A fitted model's guesses for materials that may not exist (not calculations).

| Crystal | Symmetry | System | Theory | Remark | Result |
|---|---|---|---|---|---|
| NaVF4 | No. 14 | - | ML-r2SCAN+U | - | mh 19 mₑ |
| Sc2Nb2Fe4Au | F-43m | - | ML-DFT (r2SCAN) | - | intraband plasma frequency 2.5 eV |
| monolayer GeS on NbN(100) | - | - | ML-r2SCAN+rVV10 with HSE06 band edges | this method failed a lab check | Ec − EF at the interface 0.6 eV |
| CsRbSiO3 | C2/m | (10-1) surface | ML-DFT (r2SCAN) | - | specific surface energy 0.3 J/m2 |
| Sr3Al3SbSi2O14 | P321 | - | ML-DFT (r2SCAN) | without LO-TO splitting | ω_max(Γ) 1011 cm^-1 |
| Mn3NbInPd6 | No. 139 | - | ML-DFT (r2SCAN) | - | shear modulus μ 61 GPa |
| CaSc5 | R32 | - | ML-DFT (r2SCAN) | - | intraband plasma frequency 1.8 eV |
| Cs7NaSi8 | Pa-3 | - | ML-r2SCANh | - | E_f -0.2 eV atom⁻¹ |
| Al5Zn3Ga16 | No. 139 | - | ML-DFT (r2SCAN) | - | electron-phonon resistivity at 300 K 17 μΩ-cm |
| ordered RbNa0.25Li1.75TaSe4(110) | No. 63 | from the bulk band edges | ML-r2SCAN+rVV10 | - | IP 5.1 eV |
| monolayer arsenene on IrO2(110) | - | - | ML-r2SCAN+rVV10 | - | work per unit area to rigidly separate the interface 2.1 J/m2 |
| Ti4CN3 | No. 166 | - | ML-DFT (PBEsol) | - | E_f -1.7 eV atom⁻¹ |
| Ga(010)/1L-TiS3 | - | - | ML-r2SCAN+rVV10 | - | work per unit area to rigidly separate the interface 1.0 J/m2 |
| amorphous Al0.4Mg0.38Ti0.12Si0.1O1.42 | - | - | an ML model of a learned potential | - | density ρ 3.0 g/cm³ |
| Zn5Mg2Al4 | No. 12 | - | ML-DFT (r2SCAN) | - | intraband plasma frequency 7.0 eV |
| Cs3Ca2 | P-3m1 | - | ML-DFT (r2SCAN) | - | predicted VBM–CBM gap 0.0 eV |
| YSbS3 | No. 14 | Sb diffusing interstitially, ion charge: 2, path: the easiest | ML-r2SCAN on a learned potential's paths | - | migration energy 0.5 eV |
| Ta alloyed with In (T = 700 K) | - | - | ML-DFT (r2SCAN) | - | grain boundary segregation free energy -0.4 eV |
| Ge2Se3 | R-3m | - | ML-hybrid DFT (HSE06) | - | predicted VBM–CBM gap 0.0 eV |
| GaN(10−10)/TiN(001) interface | - | - | ML-r2SCAN+rVV10 with HSE06 band edges | - | Ec − EF at the interface 0.8 eV |
| Sb | No. 166 | dilute Sn impurity | ML-r2SCAN+rVV10 | - | impurity solution energy relative to its pure element 0.1 eV |
| ScPd on AlGaN2(000-1) | - | - | ML-DFT (r2SCAN) | - | γ_int 0.2 J/m2 |
| Na2SrThP3 | No. 166 | - | ML-DFT (r2SCAN) | - | compression modulus 47 GPa |
| Bi2OSe2 | P4/nmm | (101) surface, from the bulk band edges | ML-hybrid DFT (HSE06) | - | IP 5.3 eV |